Surrogate-model predictions

Within estimated r2SCAN+rVV10, ferroelectric orthorhombic ZrO₂(110) grown on tetragonal HfO₂(001) is found to have a work of separation per unit area of 2.25 J/m². Fd-3m ZrMo2(100) on P-3m1 SrMg2As2(0001) was studied in estimated r2SCAN+rVV10 (remark: this method failed a lab check: work of separation), where its work of separation per unit area equals 2.09 J/m². CsCl-type ThTe(111) grown on rhombohedral MgB₉N(0001) was studied in estimated r2SCAN+rVV10 (remark: this method failed a lab check: work of separation), where its work of separation per unit area equals 3.14 J/m². Within estimated r2SCAN+rVV10, orthorhombic Pd₃S(001) grown on cubic Sc₃InN(110) is found to have a work of separation per unit area of 3.92 J/m². the ZrSi(111)/Pb(111) interface was studied in estimated r2SCAN+rVV10 (remark: this method has passed no lab check, and failed one on pairs that react), where its interface separation energy equals 1.41 J/m². monoclinic Pt₃Si(11-1) grown on tetragonal AgLaOS(001) was studied in estimated r2SCAN+rVV10 (remark: this method failed a lab check: work of separation), where its work of separation per unit area equals 1.97 J/m². hexagonal PtSb(10-10) grown on cubic Ba₂MgWO₆(100) was studied in estimated r2SCAN+rVV10 (remark: this method failed a lab check: work of separation), where its work of separation per unit area equals 0.75 J/m². Within estimated r2SCAN+rVV10, pyrochlore Bi₂Ru₂O₇(110) grown on cubic RbAu(110) (remark: this method failed a lab check: work of separation) is found to have a work of separation per unit area of 0.91 J/m². Within estimated r2SCAN+rVV10, tetragonal Ba₄As₂O(001) grown on tetragonal CsAuCl₃(001) is found to have a work of separation per unit area of 0.64 J/m². hexagonal Ti₃Se₄(10-10) grown on antiperovskite Ti₃InN(110) was studied in estimated r2SCAN+rVV10, where its work of separation per unit area equals 2.63 J/m². η′-Cu₆Sn₅(110) grown on orthorhombic Ru₅Si₃(010) was studied in estimated r2SCAN+rVV10, where its work of separation per unit area equals 3.26 J/m². Within estimated r2SCAN+rVV10, cubic Sr₃SnO(100) grown on rhombohedral MgTiO₃(10-14) (remark: this method failed a lab check: work of separation) is found to have a work of separation per unit area of 1.16 J/m².